Approximate values: calculated results with some random noise added.

Approximate r²SCAN | vacancy-assisted diffusion of substitutional Zn on Ga sites in β-Ga<sub>2</sub>O<sub>3</sub> (q = -4) (remark: The guest and the vacancy have formal charges of one sign, so they may repel, and be kept together only by the definition) | top of the highest hop in which the guest moves | about 1.6 eV
For vacancy-assisted diffusion of substitutional P on Si sites in fluorite-type CoSi<sub>2</sub>, the top of the highest hop in which the guest moves at the approximate r²SCAN level of theory is 2.48 eV.
The approximate dielectric-dependent hybrid+SOC value of the electron barrier from the first layer into the second for a β-(Al<sub>0.375</sub>Ga<sub>0.625</sub>)<sub>2</sub>O<sub>3</sub>/β-Al<sub>1.5</sub>In<sub>0.25</sub>Ga<sub>0.25</sub>O<sub>3</sub> heterostructure, coherently strained to (010)-oriented β-Ga<sub>2</sub>O<sub>3</sub> is 0.16 eV.
Modelling Li as an interstitial at the interface of Si on Si0.75Ge0.25(001) (1.66×10¹⁴ per cm²) (remark: the alloy is an ordered stand-in) with approximate r²SCAN, one finds that the partition energy (inside Si less inside Si0.75Ge0.25) is 0.1 eV.
The approximate HSE06 functional places the energy relative to the main interface site (as an interstitial, in the interface) for F_i at the In<sub>0.25</sub>Ga<sub>0.75</sub>N/GaN(0001) heterointerface (impurity sheet density 2.85×10¹⁴ cm⁻²) at about 0.02 eV.
With approximate r²SCAN, the upper bound on the migration barrier (in all three dimensions) for vacancy-assisted diffusion of substitutional N on O sites in monoclinic ZrO<sub>2</sub> (q = +1) is 2.47 eV.
Modelling As migration by the interstitial mechanism in WS2 (P63/mmc, bulk 2H, charge -1) (remark: In r2SCAN a form with the displaced host atom further from the guest, or the host further rearranged, lies up to 0.3 eV below the lowest compact form) with approximate r²SCAN, one finds that the migration barrier (within the (0 0 1) plane) is 1.1 eV.
